# Neural-network predictions for materials that may not exist

| compound | symmetry | case | functional | remark | result |
|---|---|---|---|---|---|
| Ga4OV3 | P-43m | - | ML-DFT-r2SCAN | - | volume 14.1 Å³/atom |
| Rh5CuIn4 | P4/mmm | - | ML-DFT-r2SCAN | - | resistivity times mean free path along best axis 16.1 ×10⁻¹⁶ Ω m² |
| Y4Tm3MnIn6 | #123 | - | ML-DFT-r2SCAN | - | interband ε2 (0.5 eV) 45.2 |
| Cd3ZnS4 | P-43m | S on Zn's site, in the growth that favours it most | ML-r²SCAN with HSE06 band edges | further charges may be stable | formation energy with Fermi level at valence band top (charge +2) 1.17 eV |